Estimates, from a fitted model

Columns: ML-estimated bulk modulus [GPa]; ML-estimated volume per atom V₀ [Å³]; ML-estimated thermal conductivity [W/(m K)]
Ru₃P₀.₀₁B₀.₉₉: 309, 11.8, 17
Mn₀.₈Zn₀.₂As₀.₉₆₈: 55, 18.1, 5.5
tetragonal BaAsCuBr (space group P4/nmm, tetragonal): 44.2, 26, 1.2
Mg₀.₉₅Ti₀.₀₅O₂H₂: 40.9, 8.2, 12
CoSc₂S₄: 84, 20, 3.2
Sr₂C₃: 59, 19.2, 4.8
EuPd₃Se₄: 87, 21, 2.3
Zr₃GaNO: 180, 14.7, 5.1
Sr₂BaCu₂(LaO₄)₂: 107, 14.7, 2.5
Mo0.7V0.3: 236, 15.0, 120
Mn₀.₉₄₇₇Zn₁.₄₈₂₃Fe₀.₄₇Ca₀.₁₂Al₁.₉₈Si₃O₁₂: 182, 10.3, 3.9
V₂Si₂As₄S₇: 39.1, 21, 2.4
Sr6LuAl(CoO3)6 (space group R-3): 131, 12.4, 2.2
EuNiSi₁.₈Ge₁.₂: 88, 17.7, 19
cubic Zn₀.₉Fe₀.₁O (space group F4̄3m, cubic): 143, 12.0, 9
Cs2IrO3: 38.0, 21, 1.5